## TiAl2 on ZnS(001)
ML-DFT (r2SCAN) results
interfacial energy per unit area (γ_int): 0.6 J/m²

## film of AuAl2 on CdSe(0001)
ML-DFT (r2SCAN) results
interfacial energy per unit area (γ_int): 0.4 J/m²

## film of ZrGe on InAlAs2(110)
ML-DFT (r2SCAN) results
interfacial energy per unit area (γ_int): 0.7 J/m²

## LaSi on AlGaN2(10-10)
ML-DFT (r2SCAN) results
interfacial energy per unit area (γ_int): 0.7 J/m²

## film of Rh on ZnO(10-10)
ML-DFT (r2SCAN) results
interfacial energy per unit area (γ_int): 2.1 J/m²

## Ho on ZnO(0001)
ML-DFT (r2SCAN) results
interfacial energy per unit area (γ_int): -7.1 J/m²

## Co2Si on Si(001), with segregated Cl
ML-DFT (r2SCAN) results
interfacial energy per unit area (γ_int): 0.7 J/m²

## TaNi3 on GaP(001)
ML-DFT (r2SCAN) results
interfacial energy per unit area (γ_int): 0.9 J/m²

## film of Ni2In on CdS(10-10)
ML-DFT (r2SCAN) results
interfacial energy per unit area (γ_int): 0.3 J/m²

## film of YIr on CdZnTe2(001)
ML-DFT (r2SCAN) results
interfacial energy per unit area (γ_int): -0.3 J/m²

## film of RuB2 on 6H-SiC(0001)
ML-DFT (r2SCAN) results
interfacial energy per unit area (γ_int): 1.8 J/m²

## MoNi3 on InGaAs2(001)
ML-DFT (r2SCAN) results
interfacial energy per unit area (γ_int): 0.8 J/m²